Estimates for ideal, clean interfaces

ML-r²SCAN+rVV10 predicts that hexagonal C (0001) deposited on hexagonal MoSe2 (0001) (remark: this method failed a lab check: work of separation) has a work of separation of 0.37 J/m².

ML-r²SCAN+rVV10 gives β-MoTe2 (001) deposited on orthorhombic Mo2C (010) a work of separation of 1.58 J/m².

ML-r²SCAN+rVV10 predicts that fcc Pb (111) deposited on tetragonal Ba2ZnN2 (101) (remark: this method failed a lab check: work of separation) has a work of separation of 0.8 J/m².

ML-r²SCAN+rVV10 gives trigonal Te (10-10) deposited on trigonal Hf2N2S (01-11) a work of separation of 0.43 J/m².